Estimates for ideal, clean interfaces

Q: What does surrogate r²SCAN+rVV10 give for Fm-3m La(110) on Fm-3m CaS(100) (remark: this method failed a lab check: work of separation)?
A: The work of separation is 1 J/m².

Task: estimate the surrogate r²SCAN+rVV10 result for an α2-Ti₃Al (0001)/ε-GaSe (0001) stack (remark: this method failed a lab check: work of separation).
Answer: work of separation 1.2 J/m²

Q: What does surrogate r²SCAN+rVV10 give for a β-Mg₂V₂O₇ (001)/cubic AlP (111)A stack?
A: The work of separation is 1.3 J/m².

Task: estimate the surrogate r²SCAN+rVV10 result for a hexagonal BN (0001)/trigonal MgAl₂C₂ (10-11) stack.
Answer: work of separation 0.4 J/m²

Task: estimate the surrogate r²SCAN+rVV10 result for an orthorhombic InVO₄ (011)/tetragonal BaMoO₄ (001) stack.
Answer: work of separation 1 J/m²

Q: What does surrogate r²SCAN+rVV10 give for Pa-3 PdSb2(111) on R-3m RbTbS2(10-14) (remark: this method failed a lab check: work of separation)?
A: The work of separation is 0.9 J/m².

Task: estimate the surrogate r²SCAN+rVV10 result for a cubic RuAl (110)/pyrite-type CuS₂ (110) stack.
Answer: work of separation 2.7 J/m²

Q: What does surrogate r²SCAN+rVV10 give for a cubic FeNi₃ (111)/hexagonal Co (0001) stack?
A: The work of separation is 5.2 J/m².

Task: estimate the surrogate r²SCAN+rVV10 result for Cd (0001) in contact with VB (111) (remark: this method has passed no lab check, and failed one on pairs that react).
Answer: work of separation 1.9 J/m²

Q: What does surrogate r²SCAN+rVV10 give for a fcc Rh (100)/hexagonal AlN (10-10) stack (remark: this method failed a lab check: work of separation)?
A: The work of separation is 3 J/m².

Task: estimate the surrogate r²SCAN+rVV10 result for P42/mnm MoO2(100) on Pca21 HfO2(210) (remark: this method failed a lab check: work of separation).
Answer: work of separation 2.1 J/m²

Task: estimate the surrogate r²SCAN+rVV10 result for a hexagonal TaS₂ (0001)/tetragonal WSi₂ (110) stack.
Answer: work of separation 1.3 J/m²

Task: estimate the surrogate r²SCAN+rVV10 result for a tetragonal WB (001)/C49 ZrSi₂ (001) stack.
Answer: work of separation 3.2 J/m²

Q: What does surrogate r²SCAN+rVV10 give for P21/m HfTe3(001) on Pm-3m TaIr3(100)?
A: The work of separation is 2.2 J/m².

Q: What does surrogate r²SCAN+rVV10 give for Pm-3n V3Sb(100) on Pm-3n Mo3Si(111)?
A: The work of separation is 4.5 J/m².

Q: What does surrogate r²SCAN+rVV10 give for a cubic YPt₃ (111)/hexagonal PdTe (0001) stack?
A: The work of separation is 2.4 J/m².